Surrogate-model predictions

Task: estimate the estimated DFT-HSE06 result for a Sb–As defect pair (Sb<sub>C</sub>–As<sub>Si</sub>) in 4H-SiC (remark: shallow levels aren't counted).
Answer: transition level below conduction band (+2/0) 0.38 eV